Estimated by a model fitted to DFT

With ML-estimated r2SCAN+rVV10, we obtain for Pb(111) on YF3(010) (β-YF3 structure) (remark: this method failed a lab check: a work of adhesion's change between two substrates) a W$_{sep}$ of 0.26 J/m2. With ML-estimated r2SCAN+rVV10, we obtain for a film of CuAlSe$_{2}$ (101) [I-42d] on ZnTe (110) [F-43m] a W$_{sep}$ of 0.51 J/m2. With ML-estimated r2SCAN+rVV10, we obtain for a film of PtSi (101) [Pnma] on Hf$_{5}$Al$_{3}$N (0001) [P6$_{3}$/mcm] a W$_{sep}$ of 3.61 J/m2. Calculations on I4/mmm TiAl3(001) on Fdd2 Sr3P4(110) with ML-estimated r2SCAN+rVV10 (remark: this method failed a lab check: work of separation) yield a W$_{sep}$ of 1.53 J/m2. With ML-estimated r2SCAN+rVV10, we obtain for tetragonal zirconia-type ZrO$_{2}$ (001) with a Li (110) overlayer (remark: this method failed a lab check: a work of adhesion's change between two substrates) a W$_{sep}$ of 1.42 J/m2. With ML-estimated r2SCAN+rVV10, we obtain for a film of CoSi$_{2}$ (110) [Fm-3m] on LaRhO$_{3}$ (100) [Pnma] (remark: this method failed a lab check: work of separation) a W$_{sep}$ of 3.78 J/m2. With ML-estimated r2SCAN+rVV10, we obtain for Pm-3m TmTl(100) on Fd-3m Ti2C(100) a W$_{sep}$ of 2.53 J/m2. With ML-estimated r2SCAN+rVV10, we obtain for a film of Hf$_{5}$Te$_{4}$ (110) [I4/m] on BaO (100) [Fm-3m] (remark: this method failed a lab check: work of separation) a W$_{sep}$ of 1.03 J/m2. With ML-estimated r2SCAN+rVV10, we obtain for a film of Os (10-10) [P6$_{3}$/mmc] on HfS$_{3}$ (001) [P2$_{1}$/m] (remark: this method failed a lab check: work of separation) a W$_{sep}$ of 1.44 J/m2. With ML-estimated r2SCAN+rVV10, we obtain for CoSi (110) with a Pb (001) overlayer (remark: this method has passed no lab check, and failed one on pairs that react) a W$_{sep}$ of 1.25 J/m2. With ML-estimated r2SCAN+rVV10, we obtain for a film of SmRh (100) [Pm-3m] on GeAsSe (001) [Pnna] (remark: this method failed a lab check: work of separation) a W$_{sep}$ of 2.23 J/m2. Calculations on a film of ZrSi$_{2}$ (010) [Cmcm] on BaTe$_{2}$ (100) [I4/mcm] with ML-estimated r2SCAN+rVV10 (remark: this method failed a lab check: work of separation) yield a W$_{sep}$ of 1.75 J/m2. With ML-estimated r2SCAN+rVV10, we obtain for P63/mmc La(0001) on P63/mmc Zr(0001) a W$_{sep}$ of 2.53 J/m2. With ML-estimated r2SCAN+rVV10, we obtain for a film of Ta$_{2}$N (0001) [P-31m] on Nb$_{2}$AlC (0001) [P6$_{3}$/mmc] a W$_{sep}$ of 5.99 J/m2. Calculations on a film of MoSi$_{2}$ (110) [I4/mmm] on La$_{2}$O$_{2}$S (0001) [P-3m1] with ML-estimated r2SCAN+rVV10 (remark: this method failed a lab check: work of separation) yield a W$_{sep}$ of 1.18 J/m2. With ML-estimated r2SCAN+rVV10, we obtain for a film of Ca$_{3}$BiN (100) [Pm-3m] on Ga$_{2}$O$_{3}$ (10-11) [R-3c] a W$_{sep}$ of 2.31 J/m2. With ML-estimated r2SCAN+rVV10, we obtain for Pm-3m LiTl(110) on Pm-3m LaCd(100) a W$_{sep}$ of 1.48 J/m2. Calculations on a film of Hf$_{5}$Al$_{3}$N (10-10) [P6$_{3}$/mcm] on AgInS$_{2}$ (110) [I-42d] with ML-estimated r2SCAN+rVV10 (remark: this method failed a lab check: work of separation) yield a W$_{sep}$ of 2.26 J/m2. With ML-estimated r2SCAN+rVV10, we obtain for a film of CsN$_{3}$ (100) [I4/mcm] on NaF (100) [Fm-3m] a W$_{sep}$ of 0.24 J/m2. Calculations on a film of GaSe (0001) [P-6m2] on ZnSiAs$_{2}$ (110) [I-42d] with ML-estimated r2SCAN+rVV10 yield a W$_{sep}$ of 0.2 J/m2. Calculations on P4/nmm SrHCl(001) on Pnma LaYO3(001) with ML-estimated r2SCAN+rVV10 yield a W$_{sep}$ of 0.61 J/m2. Calculations on a film of YbSi$_{2}$ (10-11) [P6/mmm] on FeAs$_{2}$ (001) [Pnnm] with ML-estimated r2SCAN+rVV10 (remark: this method failed a lab check: work of separation) yield a W$_{sep}$ of 2 J/m2. Calculations on P4/mmm SrNb4O6(001) on Fm-3m ZrC(100) with ML-estimated r2SCAN+rVV10 yield a W$_{sep}$ of 1.19 J/m2. Calculations on Pm-3m VTc(111) on P21/m Pt6Si5(001) with ML-estimated r2SCAN+rVV10 yield a W$_{sep}$ of 4.49 J/m2.